Surrogate-model predictions for materials that may not exist (not calculations):

Calculations on a (101)-oriented surface of Er1 Pd1 Si1 (Pnma, No. 62) with ML-r2SCAN meta-GGA yield a work function of 3.1 eV.